{"compound": "YNi5In7", "space_group": "Imm2", "system": "(031) surface", "method": "ML-RPBE", "adsorption energy of S by RPBE [eV]": -1.83}